Machine-learning estimates, not calculations

zirconium dodecaboride (100) [Fm$\bar{3}$m]/barium sulfide (100) [Fm$\bar{3}$m] interface
functional: surrogate r²SCAN+rVV10
remark: this method failed a lab check: work of separation
work of separation: 1.28 J/m²

platinum diphosphide (110) [Pa$\bar{3}$]/sodium iodide (110) [Fm$\bar{3}$m] interface
functional: surrogate r²SCAN+rVV10
work of separation: 0.45 J/m²